Output of a DFT surrogate for materials that may not exist (not calculations):

ML-DFT-HSE06 predicts that BaMnBeP2 (P3m1) has a predicted Eg of 1.09 eV.
ML-DFT-r2SCAN predicts that EuNi2P2 (I4/mmm) has a B0 of 110 GPa.